Neither calculated nor measured, every value below is a machine-learned model's estimate of what the named method would find. Some random noise has been added.

[ML-estimated r2SCAN] The interfacial work of separation for the Au(111)/zinc blende-type SiC(110) junction incorporating B impurities at 4.3e14 cm⁻² (remark: not checked against measurements) is 1.97 J/m².
We report the ML-estimated r2SCAN+rVV10 relaxed work of separation for Au(111) on C49-type TiSi2(111) with 6.8e14 atoms/cm² of N where the two meet (remark: this method has passed no lab check, and failed one on pairs that react) as 1.44 J/m2.
For Cr(110) deposited over O at a dose of 1.1e15 cm^-2 on TaN-ended ε-TaN-type TaN(11-21) (remark: this method has passed no lab check, and failed one on pairs that react), ML-estimated r2SCAN+rVV10 gives the relaxed separation energy per unit area as about 1.9 J/m2.
The entry for TiN(001) on ZrO2(210) (polar orthorhombic hafnia structure) with 1.2e15 atoms/cm² of N where the two meet (remark: not checked against measurements) records the ML-estimated r2SCAN work of separation as about 0.1 J/m².
Going by ML-estimated r2SCAN, the work of separation for an interface holding a sheet density of 1.3e15 C atoms per cm² between Cr(110) and VSi-ended A15-type V3Si(001) (remark: not checked against measurements) should be 4.0 J/m².
For a film of Au(001) on Al-ended Nb2AlC(0001) (211 MAX structure) with H at 0.33 monolayer coverage at the interface (remark: this method has passed no lab check, and failed one on pairs that react), the relaxed work of separation (cost per unit area of detaching the film, with the impurity on the more favourable face) expected from ML-estimated r2SCAN+rVV10 is about 3.2 J/m2.
Applied to an interface holding Cl at a coverage of 1/2 ML between TiAl(101) and baddeleyite-type HfO2(111) (remark: this method failed a lab check: a work of adhesion's change between two substrates), ML-estimated r2SCAN+rVV10 gives the relaxed film-substrate work of separation as about 0.4 J/m².
According to ML-estimated r2SCAN, the interfacial work of separation (both surfaces relaxed, impurity retained by the one that binds it more strongly) for a layer of Ni(001) on a substrate of rutile-type RuO2(110) with 3.8 atoms/nm² of Si sandwiched between them (remark: not checked against measurements) equals 2.3 J/m2.
ML-estimated r2SCAN+rVV10 puts the film-substrate work of separation (including relaxation, with the impurity remaining on the surface where it is more stable) for Cr(110) bonded to Si2N2O(010) (sinoite structure) with Cr at a dose of 3.5e14 cm^-2 in between (remark: this method failed its lab check) at about 3.0 J/m².
